Output of a DFT surrogate

crystal  symmetry  functional  mean interband ε″ (800–2500 nm)
La₄Sn₅B₂Ir₁₂Ru₂  P6₃/mmc, no. 194  ML-DFT-r2SCAN  41.2
Hf₂Pd₃P₃  Pnma, no. 62  ML-DFT-r2SCAN  28.1
FeNi₆Al  P6̄m2, no. 187  ML-DFT-r2SCAN  45.1
IrPd₃B₂  Pm, no. 6  ML-DFT-r2SCAN  20.3
Mg2Pd9Zn  P4/mmm  ML-DFT-r2SCAN  34.7
Ca₃Al₃Pt₁₀Au₂  P1, no. 1  ML-DFT-r2SCAN  43.3
Ca7MgZn8Ga8Ir7Pd  R3m  ML-DFT-r2SCAN  42.0
La₂GaMg₇  P4̄m2, no. 115  ML-DFT-r2SCAN  42.2